Estimated by a model fitted to DFT

## Si2N2O (Cmc21), F on O's site next to Mg on Si's site
surrogate HSE06 results
binding energy evaluated at the valence band's top: 1.03 eV

## cubic Y2O3, Ba_Y substitutional defect as a nearest neighbour of substitutional Ge on the Y site
estimated HSE06 results
charge-neutral pair binding energy: 4.2 eV